# Learned estimates of DFT results for real and hypothetical materials

We ran ML-r²SCAN on SrCd2Cl6 in Pbcn and found that its bulk modulus is 37.2 GPa.

When PtS2 monolayer in contact with HfTe2 is calculated with ML-r2SCAN+rVV10 with HSE06 band edges (remark: this method failed a lab check), the Ec − EF at the interface is 0.68 eV.

When Fe2GeTeO6 in C2/m is calculated with ML-r²SCAN, the G-modulus is 42.8 GPa.

When the TaC (001)–Ag (111) interface is calculated with ML-r2SCAN+rVV10 (remark: this method failed a lab check), the work of separation W_sep is 1.69 J m-2.

When amorphous In43Zr23W19Sn15 oxide is calculated with ML-r2SCAN+rVV10 (remark: a learned potential made the glass), the volumetric mass density is 6.52 g cm⁻³.

We ran ML-r²SCAN on the TiOs/O-terminated diamond (100) metal-semiconductor junction and found that its interfacial energy is -4.44 J m-2.

When C12H18N8O6 in P-1 (at 300 K) is calculated with ML-r2SCAN+rVV10, the κ_lat without phonon-isotope scattering is 1.92 W m-1 K-1.

When RbLaGa3PdO7 in C2/m is calculated with ML-r²SCAN, the static dielectric constant ε0 is 11.5.

We ran ML-r2SCAN+rVV10 on CsHgAlSe3 in P-1 and found that its predicted bandgap is 2.08 eV.

We ran ML-r2SCANh on ZnMoO4 in P1 and found that its static dielectric constant ε0 is 7.8.

When a-Se66Ge26Sb8 is calculated with ML-r2SCAN+D3 (remark: a learned potential made the glass), the form. energy is -0.18 eV per atom.

We ran ML-r2SCAN+rVV10 on a-Si0.66B0.25Zr0.09O1.53N0.23 (remark: a learned potential made the glass) and found that its energy of formation from the elements is -2.63 eV per atom.